Properties predicted by machine learning for known or invented materials (not simulated directly).

1. NbBS (R-3m, rhombohedral): ML-r²SCAN+rVV10 shear modulus 53 GPa
2. SrCa2CrN4 (strontium calcium chromium nitride) (Pmn21, orthorhombic): ML-DFT-r2SCAN (remark: without LO-TO splitting) maximum zone-center phonon frequency (no LO-TO splitting) 875 cm^-1
3. La-Ir-Rh-Sn compound La3IrRh2Sn3 (P-62m, hexagonal): ML-DFT-r2SCAN shear modulus 35.2 GPa
4. β-Ga0.75Al1.25O3/β-Al1.5In0.25Ga0.25O3, (010) orientation, at the in-plane lattice constant of β-Al0.75Ga1.25O3: an ML model of a dielectric-dependent hybrid with spin–orbit coupling (remark: this method failed a lab check) barrier height for electrons going from the first layer to the second layer -0.40 eV
5. Mg0.125Zn0.875Te/CdTe, (110) orientation, at the in-plane lattice constant of GaSb: ML-HSE06 with spin–orbit coupling (remark: this method failed a lab check) barrier height for holes going from the first layer to the second layer -0.34 eV
6. glassy Zr0.52La0.4Al0.08O0.86N0.6: ML-r²SCAN+rVV10 (remark: a learned potential made the glass) mass density 5.67 g/cm³
7. Pd2O(SO4) (Cmce, orthorhombic): ML-r²SCANh ε_inf 5.86
8. interface between amorphous ZnO and Ge: ML-r²SCAN with hybrid band edges (remark: a learned potential made the glass; this method failed a lab check) barrier height for electrons going from the semiconductor to the insulator 0.04 eV